A fitted model's guesses for possibly hypothetical materials

* F4̄3m GaN (110) with a P4̄m2 AlGaAs₂ (001) [zincblende (100)] overlayer, fit 2: ML-r2SCAN+rVV10 (remark: this method failed a lab check) work of separation 1.4 J/m²
* PbTiO₃/CaTiO₃ heterojunction, coherently strained to (001)-oriented NdGaO₃: an ML model of a dielectric-dependent hybrid + spin-orbit coupling (remark: this method failed a lab check) electron barrier from the first layer into the second 0.3 eV
* Rh(111) on Hf-ended SrHfO3(101) (orthorhombic perovskite structure): ML-r2SCAN+rVV10 with HSE06 band edges electron barrier 3.1 eV
* NdTi₄S₈ in No. 166: ML-r2SCAN, quasi-harmonic to first order mean linear thermal expansion at 300 K by r2SCAN 12 10⁻⁶/K